# Estimates from a network trained on simulations for real and hypothetical materials (not first-principles results)

| crystal | symmetry | system | theory | remark | result |
|---|---|---|---|---|---|
| Rh-Sn-Mn compound Rh3Sn3Mn | R-3m | - | ML-r²SCAN | - | plasma frequency 4.07 eV |
| amorphous SiO2/HfO2 with an oxide layer of 75% La and 25% Ca | - | - | ML-r²SCAN | a learned potential made the glass; this method failed a lab check; the HfO2 is largely crystalline | threshold shift -0.736 V |
| Ba3AlO4F | Pnma | (010) surface, from the bulk band edges | ML-r²SCAN | - | ionization potential 3.32 eV |
| amorphous Hf66Zr34 oxynitride with 22% N | - | - | ML-r2SCAN with HSE06's shift | a learned potential made the glass; this method failed a lab check | predicted Tauc gap 3.71 eV |